Calculated results with some random noise added

baddeleyite-type HfO2, N at a site normally held by O immediately neighbouring the Nb_Hf substitutional defect / approximate HSE06 / transition level above valence band (+3/0): 1.44 eV